Surrogate-model predictions

Compound; Method; Remark; Interfacial work of separation [J m-2]
Cu₃Au(110)/LiTa₃O₈(110); ML-predicted r2SCAN+rVV10; this method failed a lab check: work of separation; 0.7
P-3m1 Sc2C(01-11) on P4/mmm CoPt(001); ML-predicted r2SCAN+rVV10; -; 3.7